Values estimated by a neural network for known or invented materials

Q: What does ML-r2SCAN+rVV10 give for BiBa2Se5 [P21/m]?
A: The predicted band gap is 0.00 eV.

Q: What does ML-r2SCAN give for Ca2Pr4MgO9 [Pm] (remark: 4f levels left out)?
A: The predicted band gap is 3.58 eV.

Q: What does ML-r2SCAN+rVV10 give for AgIn3Sb2Te2 [C2]?
A: The predicted band gap is 0.13 eV.

Task: estimate the ML-r2SCAN result for Nb3P3Ir2Ru3Rh [P-1].
Answer: predicted band gap 0.00 eV

Task: estimate the ML-r2SCAN result for NaBeH3 [P21/c].
Answer: predicted band gap 5.10 eV

Task: estimate the ML-r2SCAN result for TiTaN2 [R-3m].
Answer: predicted band gap 0.00 eV

Q: What does ML-r2SCAN+rVV10 give for CeAgH2Br8 [P-1]?
A: The predicted band gap is 0.30 eV.

Task: estimate the ML-r2SCAN result for Sr7AgPd3O3 [P1].
Answer: predicted band gap 0.00 eV